Neural-network predictions for materials that may not exist (not simulated directly)

## K3InV2O8 [P-3m1]
ML-DFT (r2SCAN) results
conduction-band effective mass: 5.8 m_0

## Ca2Si3S [R-3m], (01-15) surface
ML-DFT (r2SCAN) results
ionization potential: 3.83 eV

## K13Sn2 [P-1], (-211) surface
ML-DFT (r2SCAN) results
WF: 2.18 eV

## film of V(110) on orthorhombic perovskite-type LaInO3(010)
ML-r2SCAN+rVV10 results
remark: this method failed a lab check
work of separation (WoS): 3.89 J/m2

## Rh2NbIn [Fm-3m]
ML-DFT (r2SCAN) results
predicted Eg: 0.00 eV

## Cd30SnSe22S10 [Cm]
ML-r2SCAN+rVV10 results
remark: without LO-TO splitting
top zone-centre optical mode: 292 cm⁻¹

## MoB2O6 [C2]
ML-hybrid DFT (HSE06) results
high-frequency dielectric constant: 3.20

## BaCa2Sn4 [I222]
ML-DFT (r2SCAN) results
bulk modulus: 35.8 GPa

## In4As2SSe [P42mc]
ML-r2SCAN+rVV10 results
bulk modulus: 50.5 GPa

## Ag [Fm-3m], dilute Pt solute
ML-DFT (r2SCAN) results
enthalpy of solution from the pure element: -0.01 eV

## MgCoNbZn [F-43m], (311)-oriented surface
ML-DFT (r2SCAN) results
WF: 3.73 eV

## Tl2Ag(CO3)2 [P2/c]
ML-r2SCANh results
formation energy from the elements: -1.10 eV atom⁻¹